Estimates, from a fitted model

# ML-estimated ε_0; ML-estimated highest phonon frequency [cm⁻¹]; ML-estimated total thermal conductivity [W m⁻¹ K⁻¹]
Ca3 O9 Sb2 Zn1 15.7 758 2.56
Li2HfO3 (lithium hafnate) 17.8 679 3.88
GdHfTaO6 25.6 829 3.11
Gd1 O3 Yb1 20.8 611 3.67
F15 K3 W2 6.0 731 1.16
Cs2As8H12C6S7 6.2 2552 1.57
Sb1.3Al0.7O3 (Fd-3m) 11.0 840 3.01
AgBC 12.0 1443 17.4
H2 Pb1 Re2 Te9 20.8 818 0.89
Ga3 Nd1 O10 Zn4 10.7 714 5.5
Be8 Li1 Se2 Yb1 12.9 748 11.0
ClF (chlorine monofluoride) 3.65 644 1.77
La2Se2.88O0.12 20.2 236 1.16
PbZr0.75Ti0.25O3 124 775 1.30
Ca3 Mg1 Nb2 O9 26.6 819 2.33
Dy1 O3 Pr1 23.8 592 2.04
F15 Hf3 Sc1 7.5 672 2.86
Te0.2Se0.8 15.3 228 1.23
O8 Si3 Sn1 6.7 1129 7.0
Sr3LaNb3O11.28S0.72 37.4 841 1.27
K2TmCl5 6.3 280 1.20
C1 K1 La4 N1 O7 17.6 1363 1.53
K1 Na3 O4 Sn1 (#88) 7.5 658 2.07